According to ML-HSE06, BaCaZrCoO6 (P-1) has a high-frequency relative permittivity of 5.56.
According to ML-r2SCAN+rVV10 with HSE06 band edges, Pnnm FeSe2(101) on I-4 BPO4(100) has a valence band offset Ev(FeSe2) − Ev(BPO4) of 6.33 eV.
According to ML-r2SCAN, LiZn3In3HgTe9 (Cm) has an isotropic average of the lattice thermal conductivity tensor at 300 K without isotopic disorder (phonon Boltzmann equation, r2SCAN meta-GGA) of 1.95 W m⁻¹ K⁻¹.
According to ML-r2SCAN, amorphous Zn57Al43 oxide (remark: a learned potential made the glass) has a DC dielectric constant of 10.3.
According to ML-r2SCAN on a learned potential's paths, diffusion of interstitial N in Zr2InN (P63/mmc) (path: the easiest) has an Em of 1.23 eV.
At the ML-r2SCAN level, the (11-26) face of In3ON (R-3) shows a vacuum work function of 4.06 eV.
According to ML-r2SCAN, amorphous Zn21.4Ga18.8W2.6O57.3 (remark: a learned potential made the glass) has a DC dielectric constant of 12.6.
At the ML-HSE06 level, interstitial Ca in Ca2PrBr4Cl3 (P63/m) (remark: further charges may be stable; 4f levels left out) shows a (+/0) thermodynamic transition level above the valence band edge of 4.88 eV.